Compound  Space group  Case  Theory  Remark  Result
RaMoS4  I4_1/a  -  ML-r²SCAN  -  ΔHf -1.2 eV/atom
β-Ga0.75Al1.25O3/β-Ga0.5Al1.5O3 heterojunction, pseudomorphic on β-Ga2O3(010)  -  -  an ML model of a dielectric-dependent hybrid+SOC  this method failed a lab check  CBM of β-Al1.5Ga0.5O3 relative to β-Al1.25Ga0.75O3 0.2 eV
Sc8PTe4S3  R-3m  -  ML-r²SCAN  without LO-TO splitting  ω_max(Γ) 349 cm⁻¹
Sr3AgO4  P4/mmm  -  ML-r2SCAN, quasi-harmonic to first order  -  mean linear thermal expansion coefficient at 300 K from r2SCAN 15 10⁻⁶/K
ML MoTe2 in contact with Fe(110)  -  -  ML-r2SCAN+rVV10 with HSE06 band edges  this method failed a lab check  ΦBn 0.7 eV
amorphous magnesium-silicon-arsenic-sulfur (14 at.% Mg, 14 at.% Si, 28 at.% As and 44 at.% S)  -  -  ML-r²SCAN  a learned potential made the glass  low-frequency dielectric constant 9
Ca5Au4In  P4/mmm  (001) surface  ML-r²SCAN  -  γ_surf 0.8 J/m2
HfMn2V2BSb2O16  P2_1  -  ML-r2SCAN+U  -  mh 12 m₀
BaMn2(NO4)2  R-3  -  ML-r2SCAN+U and HSE06  -  high-frequency dielectric constant ε∞ 3.2
GaZrMoO6  P4_2nm  at 300 K  ML-r2SCAN+U  -  isotopically pure κph 5 W/(m·K)
amorphous Mo59Bi26Si15 oxide  -  -  ML-r2SCAN with HSE06's shift  a learned potential made the glass; this method failed a lab check  estimated band gap energy by the Tauc method 3.9 eV
MgFe2O3  Cmcm  -  ML-HSE06  -  estimated VBM–CBM gap 2.2 eV
Zn2GaSb4As4N27  P2/c  -  ML-r²SCAN  -  r2SCAN electronic dielectric constant 4.5
Ge26H32N2O13  C2  -  ML-r2SCAN+rVV10  -  ΔHf -0.5 eV/atom
K2RbScH6 (110)  Fm-3m  -  ML-r²SCAN  -  ionization energy 4.9 eV
CuC6N5H4  P-1  C vacancy  ML-r2SCAN+rVV10 with HSE06 band edges  further charges may be stable  trap level Et − Ev (0/+) 0.3 eV